Estimated by a model fitted to DFT

According to ML-r2SCAN+rVV10, the Si-terminated W5Si3-structured W5Si3 (110)–Ir (111) interface (remark: this method has passed no lab check, and failed one on pairs that react) has an ideal work of separation (W_sep) of 4.28 J/m².
At the ML-r2SCAN+rVV10 level, monoclinic TaSb2 (001) on top of cubic MgPd (110) shows a separation work of 2.39 J/m².
At the ML-r2SCAN+rVV10 level, cubic Ca (100) on top of cubic Ge (100) (remark: this method failed a lab check: work of separation) shows a separation work of 3.22 J/m².
According to ML-r2SCAN+rVV10, the B-terminated CuAl2-structured Ta2B (001)–Sc (0001) interface (remark: this method has passed no lab check, and failed one on pairs that react) has an ideal work of separation (W_sep) of 3.9 J/m².
At the ML-r2SCAN+rVV10 level, pyrite-type CuS2 (110) on top of cubic Rb2Se (110) (remark: this method failed a lab check: work of separation) shows a separation work of 0.71 J/m².
At the ML-r2SCAN+rVV10 level, Im-3m Li(100) on Fm-3m Li3Sb(100) (remark: this method failed a lab check: work of separation) shows a separation work of 1.03 J/m².
According to ML-r2SCAN+rVV10, orthorhombic Ag3Sn (001) on top of tetragonal SnO2 (101) (remark: this method failed a lab check: work of separation) has a separation work of 1.13 J/m².
According to ML-r2SCAN+rVV10, I4/m Nb4N5(001) on Im-3m Nb(100) has a separation work of 3.97 J/m².